# Predictions of a model fitted to DFT for possibly hypothetical materials (not simulated directly)

According to ML-r2SCAN, triclinic Rb$_5$Li$_3$Si$_4$C$_4$ (space group P$\bar{1}$, #2) (temperature: 300) has an average lattice thermal conductivity κ$_L$ at room temperature without isotope scattering (Boltzmann transport equation, r2SCAN) of 0.8 W/(m·K). At the ML-r2SCAN level, hexagonal Cd$_3$Zn$_4$O$_7$ (space group P6$_3$, #173) (temperature: 300) shows an average lattice thermal conductivity κ$_L$ at room temperature without isotope scattering (Boltzmann transport equation, r2SCAN) of 6 W/(m·K). According to ML-r2SCAN, TmAgTe2 (space group P-3m1, #164) (temperature: 300) has an average lattice thermal conductivity κ$_L$ at room temperature without isotope scattering (Boltzmann transport equation, r2SCAN) of 0.8 W/(m·K). At the ML-r2SCAN level, hexagonal Fr$_2$Zn$_3$Se$_4$ (space group P6$_3$/mmc, #194) (temperature: 300) shows an average lattice thermal conductivity κ$_L$ at room temperature without isotope scattering (Boltzmann transport equation, r2SCAN) of 1.1 W/(m·K). At the ML-r2SCAN level, orthorhombic cadmium diphosphide (space group Cmc2$_1$, #36) shows an average lattice thermal conductivity κ$_L$ at room temperature without isotope scattering (Boltzmann transport equation, r2SCAN) of 6 W/(m·K). At the ML-r2SCAN level, rhombohedral copper(II) metasilicate (space group R$\bar{3}$, #148) (T = 300 K) shows a phonon thermal conductivity of the isotopically pure crystal of 8 W/(m·K). According to ML-r2SCAN, monoclinic Zn$_2$OS (space group Cm, #8) has an average lattice thermal conductivity κ$_L$ at room temperature without isotope scattering (Boltzmann transport equation, r2SCAN) of 18 W/(m·K). According to ML-r2SCAN, rhombohedral LiCuSc$_2$Te$_4$ (space group R3m, #160) (temperature: 300) has an average lattice thermal conductivity κ$_L$ at room temperature without isotope scattering (Boltzmann transport equation, r2SCAN) of 2.7 W/(m·K). According to ML-r2SCAN, monoclinic Zn$_7$CdGa$_{32}$S$_{40}$ (space group C2/m, #12) (temperature: 300) has an average lattice thermal conductivity κ$_L$ at room temperature without isotope scattering (Boltzmann transport equation, r2SCAN) of 7 W/(m·K). At the ML-r2SCAN level, rhombohedral MgYF$_5$ (space group R$\bar{3}$m, #166) shows an average lattice thermal conductivity κ$_L$ at room temperature without isotope scattering (Boltzmann transport equation, r2SCAN) of 4 W/(m·K). At the ML-r²SCAN+rVV10 level, K2AuI (space group P21/m) (temperature: 300) shows an average lattice thermal conductivity κ$_L$ at room temperature without isotope scattering (Boltzmann transport equation, r2SCAN) of 0.6 W/(m·K). At the ML-r2SCAN level, trigonal RbIrPbH$_6$ (space group P3m1, #156) (temperature: 300) shows an average lattice thermal conductivity κ$_L$ at room temperature without isotope scattering (Boltzmann transport equation, r2SCAN) of 2.4 W/(m·K). At the ML-r²SCAN+rVV10 level, monoclinic Al$_6$Zn$_{11}$Te$_2$Se$_{18}$ (space group C2/m, #12) shows an average lattice thermal conductivity κ$_L$ at room temperature without isotope scattering (Boltzmann transport equation, r2SCAN) of 5 W/(m·K). At the ML-r2SCAN level, monoclinic Ga(TeO$_4$)H (space group C2/c, #15) (T = 300 K) shows a phonon thermal conductivity of the isotopically pure crystal of 5 W/(m·K). At the ML-r²SCAN+rVV10 level, monoclinic AlGa$_3$Ag$_4$Te$_6$S$_2$ (space group C2, #5) shows an average lattice thermal conductivity κ$_L$ at room temperature without isotope scattering (Boltzmann transport equation, r2SCAN) of 0.6 W/(m·K). At the ML-r²SCAN+rVV10 level, tetragonal In$_2$GaAs$_3$ (space group I$\bar{4}$m2, #119) (T = 300 K) shows a phonon thermal conductivity of the isotopically pure crystal of 17 W/(m·K). According to ML-r2SCAN, cubic ordered Ga$_{0.875}$Al$_{0.125}$Sb (space group F$\bar{4}$3m, #216) has an average lattice thermal conductivity κ$_L$ at room temperature without isotope scattering (Boltzmann transport equation, r2SCAN) of 36 W/(m·K). At the ML-r2SCAN level, monoclinic CuTaS$_3$ (space group P2, #3) (T = 300 K) shows a phonon thermal conductivity of the isotopically pure crystal of 6 W/(m·K). At the ML-r²SCAN+rVV10 level, tetragonal zinc(II) iodide (space group I4$_1$/acd, #142) shows an average lattice thermal conductivity κ$_L$ at room temperature without isotope scattering (Boltzmann transport equation, r2SCAN) of 0.5 W/(m·K). According to ML-r²SCAN+rVV10, orthorhombic CsRb$_2$AgS$_2$ (space group Pnnm, #58) (T = 300 K) has a phonon thermal conductivity of the isotopically pure crystal of 0.7 W/(m·K). According to ML-r2SCAN, Sc7Ag3PtO16 (space group C2/c) (at 300 K) has a phonon thermal conductivity of the isotopically pure crystal of 6 W/(m·K). At the ML-r2SCAN level, trigonal Li$_3$GdP$_2$ (space group P$\bar{3}$m1, #164) (temperature: 300) shows an average lattice thermal conductivity κ$_L$ at room temperature without isotope scattering (Boltzmann transport equation, r2SCAN) of 4 W/(m·K). At the ML-r²SCAN+rVV10 level, olivine-type Mg$_2$GeS$_4$ shows an average lattice thermal conductivity κ$_L$ at room temperature without isotope scattering (Boltzmann transport equation, r2SCAN) of 5 W/(m·K). At the ML-r²SCAN+rVV10 level, Ca2MgSbAs (space group Cmc21) (temperature: 300) shows an average lattice thermal conductivity κ$_L$ at room temperature without isotope scattering (Boltzmann transport equation, r2SCAN) of 2.8 W/(m·K).